formula; space group; system; functional; migration barrier [eV]
HfZr3O8; P1; O migration by the vacancy mechanism, charge: -2, path: the easiest; ML-HSE06 on a learned potential's paths; 0.62
Ba2OSe; I-42d, tetragonal; diffusion of interstitial O, path: the easiest; ML-r²SCAN on a learned potential's paths; 0.68